magnesium phosphide Mg3P2 (Ia-3, #206) / ML-DFT (r2SCAN) / average linear thermal expansion coefficient at 300 K: 9 ppm/K
zirconium molybdenum phosphide ZrMoP (P-62m, #189) / ML-DFT (r2SCAN) / average linear thermal expansion coefficient at 300 K: 7 ppm/K
ReB2 (R-3m) / ML-DFT (r2SCAN) / average linear thermal expansion coefficient at 300 K: 4 ppm/K
barium iridium indium nitride Ba2IrInN (I4/mmm, #139) / ML-r2SCAN, quasi-harmonic to first order / α_V/3 at 300 K (r2SCAN): 14 ppm/K